Machine-learning estimates, not calculations

estimated r2SCAN+rVV10 predicts that SrSn(010) with a Mo3Si(110) overlayer has a work of separation of 1.81 J m-2.
estimated r2SCAN+rVV10 gives Pbca HfO2(010) on I4/mmm Ba2ZrS4(001) a work of separation of 1.16 J m-2.